Machine-learning estimates, not calculations

- Pm-3n Nb3Sn(110) on Pca21 HfO2(100): ML-r2SCAN+rVV10 (remark: this method failed a lab check: work of separation) work of separation 2.23 J/m²
- tantalum hemicarbide (10-10) [P-3m1] on a thorium monoselenide (100) [Fm-3m] substrate: ML-r2SCAN+rVV10 work of separation 3.42 J/m²
- antimony(0001)/O-ended PtCoO2(0001) interface: ML-r2SCAN+rVV10 (remark: this method has passed no lab check, and failed one on pairs that react) work of separation 1.45 J/m²
- TaNi2(001) [I4/mmm] on an arsenic telluride (001) [C2/m] substrate: ML-r2SCAN+rVV10 (remark: this method failed a lab check: work of separation) work of separation 2.51 J/m²